Within ML-r²SCAN, Nb14WGe (space group Cmmm) is found to have a plasma frequency ωp of 4.9 eV. Within ML-r²SCAN, Ba₆F₃OP₂ (space group No. 166) is found to have a plasma frequency ωp of 2.0 eV. Al₃Ga₃Sr₁₀ (space group No. 162) was studied in ML-r²SCAN, where its plasma frequency ωp equals 1.6 eV. Within ML-r²SCAN, La10MgAg2GeRu3 (space group I4/mmm) is found to have a plasma frequency ωp of 2.2 eV. Cs₃F₁₂Pb₄ (space group No. 229) was studied in ML-r²SCAN, where its plasma frequency ωp equals 1.7 eV. Within ML-r²SCAN, CoSc₂Si₂ (space group No. 12) is found to have a plasma frequency ωp of 2.2 eV. HfMo₂V (space group No. 225) was studied in ML-r²SCAN, where its plasma frequency ωp equals 6.7 eV. Al₃Bi₄Ra₂ (space group No. 64) was studied in ML-r2SCAN+rVV10, where its plasma frequency ωp equals 2.8 eV. Within ML-r²SCAN, Co₃Ga₂Gd (space group No. 191) is found to have a plasma frequency ωp of 3.3 eV. CaGa₇Ni₅RhSi (space group No. 123) was studied in ML-r²SCAN, where its plasma frequency ωp equals 4.8 eV. YAuZn (space group Pnma) was studied in ML-r²SCAN, where its plasma frequency ωp equals 4.0 eV. AlBa₂Pd₄Ti (space group No. 31) was studied in ML-r²SCAN, where its plasma frequency ωp equals 2.5 eV. Within ML-r²SCAN, Bi₅La₅Pt₂ (space group No. 12) is found to have a plasma frequency ωp of 1.8 eV. Cu₃Mn₄O₁₂Pb (space group No. 71) was studied in ML-r2SCAN+U, where its plasma frequency ωp equals 2.0 eV. Within ML-r²SCAN, RhRuSc₂ (space group No. 123) is found to have a plasma frequency ωp of 6.0 eV. Within ML-r²SCAN, YSc2Cu2Ga2 (space group R-3m) is found to have a plasma frequency ωp of 2.9 eV.